{"compound": "Au₃₂In₁₆Sc₃Y₂₁", "space_group": "Imm2, #44", "method": "ML-r2SCAN meta-GGA", "shear modulus [GPa]": 35.3}
{"compound": "Cu₃Hg₂Zn₃", "space_group": "Pmmm, #47", "method": "ML-r2SCAN meta-GGA", "shear modulus [GPa]": 22.9}
{"compound": "Ag₆Al₄F₂₂K", "space_group": "Cc, #9", "method": "ML-r2SCAN meta-GGA", "shear modulus [GPa]": 22.2}
{"compound": "S₇SeSi₄", "space_group": "Cccm, #66", "method": "ML-r2SCAN meta-GGA", "shear modulus [GPa]": 9.7}